Estimated by a model fitted to DFT

## c-Si, Ag_Si-Mn_i pair
estimated HSE06 results
binding energy (positive if they attract) (between neutral defects): 2.03 eV

## monoclinic ZrO2 (P21/c), Ca_Zr-Na_Zr pair
ML-HSE06 results
binding energy (Fermi level at the host's own trapped hole's level): 1.03 eV

## zinc-blende GaAs (F-43m), Ga_As substitutional defect paired with the Cd_Ga substitutional defect at nearest-neighbour distance
surrogate HSE06 results
binding energy (positive if they attract) (between neutral defects): 1.04 eV

## bixbyite Y2O3, nitrogen interstitial beside a hydrogen atom at an interstitial site
ML-HSE06 results
energy released by the reaction H_i(+1) + N_i(-1) → H_i–N_i(0): 1.07 eV

## C (Fd-3m), nearest-neighbor pair of an extra, interstitial O atom and a Cl atom at an interstitial site
estimated HSE06 results
binding energy when E_F lies at the conduction band's bottom: 1.58 eV

## zinc-blende AlAs, Co_i defect and interstitial O side by side
ML-HSE06 results
binding energy with pair and constituents neutral: 0.27 eV

## wurtzite ZnO, nearest-neighbor pair of interstitial F and a Ga atom occupying a Zn site
surrogate HSE06 results
fixed-charge binding energy for Ga_Zn(+1) + F_i(0) → Ga_Zn–F_i(+1): 0.06 eV

## zircon (ZrSiO4), Mn substituting for Zr adjacent to W occupying one Zr site
surrogate HSE06 results
fixed-charge binding energy for Mn_Zr(+1) + W_Zr(+2) → Mn_Zr–W_Zr(+3): -0.62 eV

## monoclinic Ga2O3, substitutional sulfur on the oxygen sublattice paired with interstitial fluorine
ML-predicted HSE06 results
binding energy of the +1 complex: 1.91 eV

## 2H-WS2 (P63/mmc), interstitial H beside Y replacing a W atom
ML-predicted HSE06 results
fixed-charge binding energy for Y_W(-2) + H_i(+1) → Y_W–H_i(-1): 1.57 eV

## bulk 2H-WSe2, interstitial Li atom immediately neighbouring substitutional Sc on the W site
ML-predicted HSE06 results
binding energy (positive if they attract) (Fermi level at the valence band's top): 0.38 eV

## bulk hexagonal BN, P_B substitution next to Ta in place of one B atom
surrogate HSE06 results
binding energy of the complex formed via P_B(0) + Ta_B(+1) → P_B–Ta_B(+1): 1.26 eV

## α-Al2O3, Sn on Al's site next to interstitial O
estimated HSE06 results
pair binding energy for a Fermi level at mid-gap: 0.93 eV

## litharge-type SnO, Te_O-W_Sn complex
estimated HSE06 results
binding energy with the Fermi level at mid-gap: 0.17 eV

## w-AlN, Si at an Al site next to Zn substituting for Al
estimated HSE06 results
E_B (neutral): 5.34 eV

## wurtzite GaN (P63mc), B on Ga's site next to La on Ga's site
ML-predicted HSE06 results
pair binding energy (B_Ga(0) + La_Ga(0) → B_Ga–La_Ga(0)): 0.57 eV